Values estimated by a neural network for possibly hypothetical materials (not simulated directly)

Task: estimate the ML-r2SCAN meta-GGA result for B<sub>0.61</sub>Si<sub>0.39</sub>O<sub>1.13</sub>N<sub>0.377</sub> glass (remark: a learned potential made the glass).
Answer: ε(0) 4.13

Task: estimate the ML-r2SCAN meta-GGA result for amorphous Ba43Nb28Zr18La11 oxide (remark: a learned potential made the glass).
Answer: ε(0) 16.8

Task: estimate the ML-r2SCAN meta-GGA result for (Y<sub>2</sub>O<sub>3</sub>)<sub>0.504</sub>(HfO<sub>2</sub>)<sub>0.496</sub> glass (remark: a learned potential made the glass).
Answer: ε(0) 19.0

Q: What does ML-r2SCAN meta-GGA give for amorphous Ge18Ga11As71 (remark: a learned potential made the glass)?
A: The ε(0) is 16.8.